Machine-learning estimates, not calculations

β-Ga2O3, interstitial Li next to interstitial N by surrogate HSE06 (remark: shallow levels aren't counted) -> transition level for +2/+1 relative to the VBM 1.99 eV
HfZrO4 (Pc), Cu on the Hf site paired with Hf on the Zr site, an ordered alloy by ML-estimated HSE06 (remark: shallow levels aren't counted) -> (-1/-2) level measured from the valence band maximum 1.71 eV
wurtzite GaN (P63mc), complex of Zr substituting for Ga and an interstitial F atom at nearest-neighbour separation by ML-predicted HSE06 (remark: shallow levels aren't counted) -> thermodynamic +2/+1 level above the valence band 0.22 eV
zinc-blende ZnS, nearest-neighbor pair of Zr in place of one Zn atom and Si on the Zn site by ML-estimated HSE06 (remark: shallow levels aren't counted) -> +4/+2 ionization level above the VBM 1.35 eV
hafnon, HfSiO4, Ni interstitial and the N_O substitutional defect on neighbouring sites by ML-predicted HSE06 (remark: shallow levels aren't counted) -> transition level above valence band (+7/+3) 0.19 eV
tungstenite (WS2) (P63/mmc), C on S's site next to Mg on W's site by ML-HSE06 (remark: shallow levels aren't counted) -> ε(-2/-3) − E_V 1.36 eV
HfO2 (Pca21), B on Hf's site next to Ti on Hf's site by surrogate HSE06 (remark: shallow levels aren't counted) -> position of the 0/-1 level above the VBM 1.14 eV
InGaZnO4 (P2/m), 1NN complex of one Mg atom in place of a host Ga atom with Si substituting for In, an ordered alloy by ML-estimated HSE06 (remark: shallow levels aren't counted) -> ε(+1/0) referenced to the valence band edge 0.3 eV
wurtzite AlN, Fe substituting for Al in the first coordination shell of Hf at a site normally held by Al by ML-predicted HSE06 (remark: shallow levels aren't counted) -> -1/-2 charge-state transition energy above the VBM 5.57 eV
α-Al2O3, B_Al-Se_O pair by surrogate HSE06 (remark: shallow levels aren't counted) -> ε(0/-2) above the valence band maximum 7.23 eV
baddeleyite (ZrO2), nearest-neighbor pair of a F_i interstitial and a W_Zr substitution by ML-HSE06 (remark: shallow levels aren't counted) -> -1/-2 charge-state transition energy above the VBM 4.93 eV
3C-SiC, Mo occupying one Si site adjacent to an interstitial O atom by ML-HSE06 (remark: shallow levels aren't counted) -> transition level for +2/+1 relative to the VBM 0.86 eV
zinc-blende SiGe (F-43m), substitutional Mg on the Si site and a single B atom replacing Ge on neighbouring sites, an ordered alloy by ML-estimated HSE06 (remark: shallow levels aren't counted) -> E(-2/-3) − E_VBM 0.87 eV
Cu2O (Pn-3m), complex of a Re atom occupying a Cu site and a W atom occupying a Cu site by estimated HSE06 (remark: shallow levels aren't counted) -> thermodynamic +3/+2 level above the valence band 0.19 eV
CaF2 (Fm-3m), interstitial Be next to interstitial F by ML-predicted HSE06 (remark: shallow levels aren't counted) -> energy of the +1/-1 transition above the valence band top 7.3 eV
2H-MoS2, Ta_Mo-Ta_Mo pair by surrogate HSE06 (remark: shallow levels aren't counted) -> transition level above valence band (-1/-2) 0.36 eV